Estimates, from a fitted model

# ML-estimated refractive index; ML-estimated Young's modulus [GPa]; ML-estimated modulus of compression [gigapascals]; ML-estimated forbidden gap [eV]; ML-estimated thermal expansion coefficient α [10⁻⁶ K⁻¹]
Mn2SO4: 1.75 75 73 4.54 12
CsGdAs4O12: 1.71 67 51 4.62 11
BaEu1.94Sn0.06ZnO5: 2.08 136 117 3.16 11
RbFeBr3: 1.82 20.0 17.4 2.84 29
AgBr0.75I0.25: 2.16 18.7 30.6 2.38 28
Ba5SiSe4O15: 1.81 68 51 4.64 20
BaTa2F12: 1.47 35.9 24.7 7.53 20
Zn3Te0.1As1.9: 3.66 72 65 1.06 14
ZnNi2Cl6 (P42/mnm): 1.86 34.9 26.8 3.63 21
BaAlClF4: 1.52 63 45.4 8.79 21
Na2Mg2Mo3O12: 1.77 77 54 4.12 16
Cs2Mg2(SO4)3: 1.55 57 37.0 7.49 21
Li1.9K0.1CrO4: 1.82 48.9 39.0 2.47 22
LiSe4NiP: 2.84 41.2 29.3 1.20 17
RbSnPO5: 1.67 118 81 4.75 9
Ba0.4692Mg0.0828Co0.273Sr0.175F2: 1.49 73 59 4.21 18